Estimates for ideal, clean interfaces

Formula & Method & Remark & Work of separation W_sep [J m-2] \\
\hline
Al3Sc(111)/TaN-terminated Ta2N(11−21) interface & surrogate r2SCAN+rVV10 & this method has passed no lab check, and failed one on pairs that react & 3.1 \\
P63/mmc ZrNi3(0001) on Fm-3m Ac(111) & surrogate r2SCAN+rVV10 & - & 2.8 \\
film of ZrTe(10-10) (P-6m2) on SrTl(110) (Pm-3m) & surrogate r2SCAN+rVV10 & - & 1 \\
film of Ni3B(010) (Pnma) on Ni3Ge(111) (Pm-3m) & surrogate r2SCAN+rVV10 & - & 4.5 \\
Pm-3n Mo3Ge(110) on P63/mmc TiSe(10-10) & surrogate r2SCAN+rVV10 & - & 3 \\
film of Al(100) (Fm-3m) on Li(110) (Im-3m) & surrogate r2SCAN+rVV10 & - & 1.8 \\
film of NdCd(100) (Pm-3m) on VN(100) (Fm-3m) & surrogate r2SCAN+rVV10 & - & 2.2 \\
film of PtSb(10-10) (P63/mmc) on TiC(100) (Fm-3m) & surrogate r2SCAN+rVV10 & - & 0.9 \\
film of SrNb2O6(010) (P21/c) on SrN2O6(110) (Pa-3) & surrogate r2SCAN+rVV10 & - & 0.8 \\
film of HfC(100) (Fm-3m) on Ba3P14(010) (P21/c) & surrogate r2SCAN+rVV10 & this method failed a lab check: work of separation & 0.8 \\
Im-3m W(111) on Pmn21 Ag3AsS4(010) & surrogate r2SCAN+rVV10 & this method failed a lab check: work of separation & 3.1 \\
film of ZnO(10-10) (P63mc) on GaSe(0001) (P63/mmc) & surrogate r2SCAN+rVV10 & - & 0.4 \\
Fm-3m Al(111) on P6/mmm NbB2(0001) & surrogate r2SCAN+rVV10 & - & 4.2 \\
film of Al(110) (Fm-3m) on Tm(0001) (P63/mmc) & surrogate r2SCAN+rVV10 & - & 2.7 \\
Co(0001)/VN(110) interface & surrogate r2SCAN+rVV10 & this method has passed no lab check, and failed one on pairs that react & 3.7 \\
film of Mo(110) (Im-3m) on ScB2(0001) (P6/mmm) & surrogate r2SCAN+rVV10 & - & 6.1 \\
Pm-3m Sr3SnO(110) on Fm-3m DyH2(110) & surrogate r2SCAN+rVV10 & - & 0.9 \\
film of Ag(100) (Fm-3m) on Sr4As2O(001) (I4/mmm) & surrogate r2SCAN+rVV10 & this method failed a lab check: work of separation & 0.9 \\
film of IrO2(110) (P42/mnm) on TlF(001) (Pbcm) & surrogate r2SCAN+rVV10 & this method failed a lab check: work of separation & 1 \\
film of AlN(0001)A (P63mc) on ZrS2(0001) (P-3m1) & surrogate r2SCAN+rVV10 & - & 1.4 \\
film of Pb(111) (Fm-3m) on ThIr5(0001) (P6/mmm) & surrogate r2SCAN+rVV10 & - & 3.1 \\
Pt3Sn(111) on V2C(110) (ζ-Fe2N structure) & surrogate r2SCAN+rVV10 & this method has passed no lab check, and failed one on pairs that react & 4 \\
film of BaPd(010) (Cmcm) on TaO2(100) (P42/mnm) & surrogate r2SCAN+rVV10 & - & 1 \\
I-42d CuPN2(100) on Fm-3m K2Pt(111) & surrogate r2SCAN+rVV10 & - & 1.7 \\
film of Cu3Au(111) (Pm-3m) on Rh(100) (Fm-3m) & surrogate r2SCAN+rVV10 & - & 3.8 \\
film of Ta(100) (Im-3m) on ZrPtGe(001) (Pnma) & surrogate r2SCAN+rVV10 & - & 4.2 \\
I4/m CsAgO(110) on I4/mmm Cs2HgO2(001) & surrogate r2SCAN+rVV10 & - & 0.3 \\
P63/mmc Os(10-11) on C2/m Pt3Si(10-1) & surrogate r2SCAN+rVV10 & - & 4.3 \\
film of Ba2ZnAs2(110) (Ibam) on La2O2Se(01-11) (P-3m1) & surrogate r2SCAN+rVV10 & - & 0.5 \\
film of PdCu3(100) (Pm-3m) on AlSb(110) (F-43m) & surrogate r2SCAN+rVV10 & this method failed a lab check: work of separation & 2.1 \\
I41/amd TiO2(101) on P-3m1 Sm2O2S(0001) & surrogate r2SCAN+rVV10 & - & 1.3 \\
Cmcm Zr3AlN(021) on Fm-3m Co(110) & surrogate r2SCAN+rVV10 & - & 4.3 \\